Surrogate-model predictions

Formula	Theory	Ideal work of separation (W_sep) [J/m2]
NbGa3(001) on Hf5Te4(110)	ML-estimated r2SCAN+rVV10	1.6
Th(100) on ScAl3(111)	ML-estimated r2SCAN+rVV10	2.3